Surrogate-model predictions

compound; system; method; result
wurtzite GaN; Li on Ga's site next to Sr on Ga's site; ML-predicted HSE06; complex binding energy with E_F at the conduction band's bottom -0.73 eV
zinc-blende GaAs; C_As–V_As complex carrying total charge +2; ML-HSE06; hopping barrier for long-range diffusion 2.31 eV